{"compound": "calcium zirconium oxide (Ca2ZrO4)", "space_group": "C2/m", "method": "ML-r2SCAN, quasi-harmonic to first order", "direction-averaged linear expansion coefficient αL(300 K) computed with the r2SCAN functional [ppm/°C]": 10}
{"compound": "intermetallic ZrFe7", "space_group": "Im-3m", "method": "ML-r²SCAN", "orientation-averaged linear expansion coefficient α(300 K) [ppm/°C]": 11}